PbHg$_2$Cl$_6$(10$\bar{1}$0) (No. 150)
functional: ML-r²SCAN
E$_{vac}$ − E$_{VBM}$: 7.4 eV